| Formula | Space group | Theory | Ionisation energy [eV] |
|---|---|---|---|
| BaI₂ (0001) | P3̄m1 | ML-r2SCAN+rVV10 | 7.1 |
| K₁₆Ba₄Mg₅Zn₁₅Te₃₂ (001) | I222 | ML-r2SCAN+rVV10 | 3.3 |